These calculated values have been blurred a little, so none is exact

formula & symmetry & case & theory & remark & result \\
\hline
GaP & F-43m & Hf migration by the vacancy mechanism, zinc-blende, on Ga's site, paired with a vacancy of Ga, charge -2 & approximate HSE & - & migration barrier (in all three dimensions) 2.3 eV \\
zincblende indium phosphide & F$\bar{4}$3m, No. 216 & interstitial aluminum diffusion, +1 charge state & approximate HSE & - & migration barrier (in all three dimensions) 0.72 eV \\
bulk 2H-tungsten diselenide & P6$_3$/mmc, No. 194 & interstitial chlorine diffusion, -1 charge state & approximate HSE & r2SCAN's barrier changed by -0.29 eV from the smaller supercell to the larger, so it may not be converged in the cell's size & migration barrier (within the (0 0 1) plane) 2.09 eV \\
rhombohedral lithium tantalate & R3c, No. 161 & interstitial aluminum diffusion, +3 charge state & approximate r²SCAN & - & migration barrier (within the (0 0 1) plane) 3.05 eV \\